Estimated by a model fitted to DFT

formula	symmetry	system	method	result
baddeleyite-type HfO2	-	Li-on-Hf substitution with the O interstitial as its nearest neighbour	ML-predicted HSE06	binding energy (attraction positive) for Li_Hf(-3) + O_i(-2) → Li_Hf–O_i(-5) -0.7 eV
diamond cubic Si	-	Mn_i defect immediately neighbouring the Bi_Si substitutional defect	estimated HSE06	binding energy in the neutral charge state 0.44 eV
c-BN	-	C_B-Ni_i complex	ML-predicted HSE06	energy released by the reaction C_B(+1) + Ni_i(+1) → C_B–Ni_i(+2) -0.66 eV
monoclinic ZrO2	P21/c	C at an interstitial site immediately neighbouring Cl occupying one O site	surrogate HSE06	binding energy (positive if they attract) (Cl_O(0) + C_i(-2) → Cl_O–C_i(-2)) 0.58 eV